a-In10Se58S32; ML-r2SCAN+rVV10 (remark: a learned potential made the glass); mean coordination 2.4
Fe62B33Si5 metallic glass; ML-r2SCAN meta-GGA (remark: a learned potential made the glass); mean coordination 11.7
Zr63B15Ir17Si5 metallic glass; ML-r2SCAN meta-GGA (remark: a learned potential made the glass); mean coordination 11.8
Mo54Zn31Ni15 metallic glass; ML-r2SCAN meta-GGA (remark: a learned potential made the glass); mean coordination 12.5
a-Ga12Se80S8; ML-r2SCAN+rVV10 (remark: a learned potential made the glass); mean coordination 2.3
a-C62H24Ge14 (density 2.129 g/cm³); ML-r2SCAN+rVV10 (remark: a learned potential made the glass; the potential biases the coordination); mean coordination 3.4
a-Ga13Sb4S57Se26; ML-r2SCAN+rVV10 (remark: a learned potential made the glass); mean coordination 2.4
amorphous As8Se48Si31S13; ML-r2SCAN+rVV10 (remark: a learned potential made the glass); mean coordination 2.7
Fe75Si9B16 metallic glass; ML-r2SCAN meta-GGA (remark: a learned potential made the glass); mean coordination 12.2
a-Ni55Si28B17; ML-r2SCAN meta-GGA (remark: a learned potential made the glass); mean coordination 10.9
Mo80Au20 metallic glass; ML-r2SCAN meta-GGA (remark: a learned potential made the glass); mean coordination 12.6
Co63Ta24Fe13 metallic glass; ML-r2SCAN meta-GGA (remark: a learned potential made the glass); mean coordination 12.6
Ni75Zr17Mo8 metallic glass; ML-r2SCAN meta-GGA (remark: a learned potential made the glass); mean coordination 12.0
a-Ag28Te65Se7; ML-r2SCAN+rVV10 (remark: a learned potential made the glass); mean coordination 4.0
a-Zn5Te69S26; ML-r2SCAN+rVV10 (remark: a learned potential made the glass); mean coordination 2.3
a-As24Se72S4; ML-r2SCAN+rVV10 (remark: a learned potential made the glass); mean coordination 2.2
a-Ge33As9Te46Se12; ML-r2SCAN+rVV10 (remark: a learned potential made the glass); mean coordination 2.7
amorphous As6Ga12Co65Te17; ML-r2SCAN+rVV10 (remark: a learned potential made the glass); mean coordination 9.9
a-Si22N48C23Mo7 (density 2.743 g/cm³); ML-r2SCAN+rVV10 (remark: a learned potential made the glass; the potential biases the coordination); mean coordination 3.4
amorphous W55H45 at 2.154 g/cm³; ML-r2SCAN+rVV10 (remark: a learned potential made the glass; the potential biases the coordination); mean coordination 7.2
Co75B10P15 metallic glass; ML-r2SCAN meta-GGA (remark: a learned potential made the glass); mean coordination 11.9
a-Sb6Se53Te41; ML-r2SCAN+rVV10 (remark: a learned potential made the glass); mean coordination 2.2
amorphous Fe66C27P7; ML-r2SCAN meta-GGA (remark: a learned potential made the glass); mean coordination 11.0
a-Ga4Ge5Se91; ML-r2SCAN+rVV10 (remark: a learned potential made the glass); mean coordination 2.2